TaCu on amorphous HfO2 was studied in ML-r²SCAN (remark: a learned potential made the glass; this method failed a lab check), where its effective work function equals 3.9 eV.